Crystal, Symmetry, Method, Remark, Highest optical phonon frequency at Γ [cm-1]
LiPd2In4, P4/mmm, ML-r²SCAN, without LO-TO splitting, 266